{"formula": "crystalline Ag₃Nb/a-Al₂O₃ interface", "xc": "ML-r2SCAN", "remark": "a learned potential made the glass", "work of separation with slabs frozen at the interface geometry [J m-2]": 1.40}
{"formula": "crystalline MoIrN₂/a-HfO₂ interface, with 2 O/nm² at the interface", "xc": "ML-r2SCAN", "remark": "a learned potential made the glass", "work of separation with slabs frozen at the interface geometry [J m-2]": 3.03}
{"formula": "crystalline Hf3NbC4 on amorphous HfO2", "xc": "ML-r2SCAN", "remark": "a learned potential made the glass", "work of separation with slabs frozen at the interface geometry [J m-2]": 1.91}
{"formula": "largely disordered Zr₃Cr/a-Al₂O₃ interface, with 2 O/nm² at the interface", "xc": "ML-r2SCAN", "remark": "a learned potential made the glass", "work of separation with slabs frozen at the interface geometry [J m-2]": 3.55}
{"formula": "Ru3Ti on amorphous Al2O3", "xc": "ML-r2SCAN", "remark": "a learned potential made the glass", "work of separation with slabs frozen at the interface geometry [J m-2]": 2.26}
{"formula": "crystalline CaPbN₂/a-ZrO₂ interface, with 2 O/nm² at the interface", "xc": "ML-r2SCAN", "remark": "a learned potential made the glass", "work of separation with slabs frozen at the interface geometry [J m-2]": 2.91}
{"formula": "crystalline V₃Zr/a-ZrO₂ interface, with 2 O/nm² at the interface", "xc": "ML-r2SCAN", "remark": "a learned potential made the glass", "work of separation with slabs frozen at the interface geometry [J m-2]": 4.11}
{"formula": "LaNi/a-Al₂O₃ interface", "xc": "ML-r2SCAN", "remark": "a learned potential made the glass", "work of separation with slabs frozen at the interface geometry [J m-2]": 2.63}
{"formula": "Pt₃Re/a-HfO₂ interface, with 7 O/nm² at the interface", "xc": "ML-r2SCAN", "remark": "a learned potential made the glass", "work of separation with slabs frozen at the interface geometry [J m-2]": 2.37}
{"formula": "MgTa/a-ZrO₂ interface", "xc": "ML-r2SCAN", "remark": "a learned potential made the glass", "work of separation with slabs frozen at the interface geometry [J m-2]": 2.10}
{"formula": "Bi₃Hf/a-ZrO₂ interface", "xc": "ML-r2SCAN", "remark": "a learned potential made the glass", "work of separation with slabs frozen at the interface geometry [J m-2]": 1.17}
{"formula": "Ru₃Pd/a-HfSiO₄ interface, with 4.5 O/nm² at the interface", "xc": "ML-r2SCAN", "remark": "a learned potential made the glass", "work of separation with slabs frozen at the interface geometry [J m-2]": 1.16}
{"formula": "Y3Mo on amorphous Al2O3", "xc": "ML-r2SCAN", "remark": "a learned potential made the glass", "work of separation with slabs frozen at the interface geometry [J m-2]": 3.57}
{"formula": "largely disordered HfPt/a-HfO₂ interface, with 2 O/nm² at the interface", "xc": "ML-r2SCAN", "remark": "a learned potential made the glass", "work of separation with slabs frozen at the interface geometry [J m-2]": 4.25}
{"formula": "crystalline PdNiN2 on amorphous Al2O3 with 7 O/nm² between them", "xc": "ML-r2SCAN", "remark": "a learned potential made the glass", "work of separation with slabs frozen at the interface geometry [J m-2]": 2.12}
{"formula": "TiTl/a-HfO₂ interface, with 2 O/nm² at the interface", "xc": "ML-r2SCAN", "remark": "a learned potential made the glass", "work of separation with slabs frozen at the interface geometry [J m-2]": 2.52}